# Output of a DFT surrogate for known or invented materials (not simulated directly)

melt-quenched amorphous La–Ge–As–Se–S (17 at.% La, 22 at.% Ge, 27 at.% As, 9 at.% Se and 25 at.% S) by ML-r2SCAN+D3 (remark: a learned potential made the glass) => per-atom formation energy -0.65 eV/atom
N2 Zn1 Zr1 [P3m1, #156] by ML-r2SCAN+rVV10 => bulk modulus B0 198 GPa